ZnYRhO4 (Cc) was studied in ML-r²SCAN, where its ε(0) equals 13.5.

melt-quenched amorphous Y–La–Sr–O–N (22.4 at.% Y, 16.2 at.% La, 5.3 at.% Sr, 42.1 at.% O and 14 at.% N) was studied in ML-r²SCAN+rVV10 (remark: a learned potential made the glass), where its formation energy per atom equals -3.04 eV per atom.

Within ML-HSE, melt-quenched amorphous Al–Mg–Si–O (18.6 at.% Al, 17.3 at.% Mg, 6.3 at.% Si and 57.8 at.% O) (remark: a learned potential made the glass) is found to have a predicted band gap including tail states of 4.99 eV.

a Sr0.5Pb0.5Ti0.75Ge0.25O3/SrSnO3 heterostructure on PbHfO3(001) was studied in an ML model of a dielectric-dependent hybrid + spin-orbit coupling (remark: this method failed a lab check), where its conduction band step from Sr0.5Pb0.5Ti0.75Ge0.25O3 to SrSnO3 equals -0.07 eV.